Task: estimate the ML-r2SCAN, quasi-harmonic to first order result for Er5 Pt4 (Pnma).
Answer: mean linear thermal expansion coefficient at 300 K from r2SCAN 11.1 ppm/°C

Q: What does ML-r2SCAN+rVV10 give for Ba3 Ge1 Si3 Te13 Th3 (R3m)?
A: The αV/3 at 300 K is 13.2 ppm/°C.

Task: estimate the ML-DFT (r2SCAN) result for Ir3 Ni3 O1 (P6_3mc).
Answer: αV/3 at 300 K 8.6 ppm/°C

Q: What does ML-r2SCAN, quasi-harmonic to first order give for Ga1 Ge1 K1 (I-43m)?
A: The mean linear thermal expansion coefficient at 300 K from r2SCAN is 18.7 ppm/°C.